About these data: all values are estimated by a machine-learned model of the named method and are neither calculated nor measured. Some random noise has been added.

In the case of an interstitial Cr atom next to Cl occupying one O site in SnO2, the association energy (energy released on pairing, with all species neutral) from surrogate HSE06 is -0.8 eV.
The surrogate HSE06 prediction for the stepwise interstitial binding energy of an extra O atom between lattice sites held at the Mg2V complex in Si (remark: all defects neutral) is 2.27 eV.
What does surrogate HSE06 give for the complex binding energy (sum of the two neutral formation energies minus that of the neutral pair) of one H atom in an interstitial position with substitutional Ga on the Ti site as its nearest neighbour in rutile TiO2? about 3.19 eV.
Here the interstitial trapping energy (energy before capture minus energy after, neutral charge states throughout) for the complex formed when vanadium at an interstitial site joins a vacancy with two Mg on neighbouring lattice sites in silicon is given by surrogate HSE06 as 2.0 eV.
For the W vacancy as a nearest neighbour of Te substituting for S in monolayer WS2, the neutral complex binding energy at the surrogate HSE06 level of theory is 1.0 eV.
Method: surrogate r2SCAN; property: dopant segregation energy (best interface site relative to the semiconductor interior, negative if the interface is preferred); structure: the Nb_i defect at the plane of contact between PdH and Si(111) (remark: an idealized interface); value: -1.73 eV.
Checked the surrogate HSE06 association energy (energy released on pairing, with all species neutral) for an extra N atom between lattice sites and the Al interstitial side by side in crystalline InGaZnO4, with Ga and Zn ordered in rows and got 2.9 eV.
Within the surrogate HSE06 approximation, the defect-defect binding energy for Mg on the Cu sublattice and substitutional C on the O site side by side in Cu2O (remark: all defects neutral) takes the value 1.2 eV.
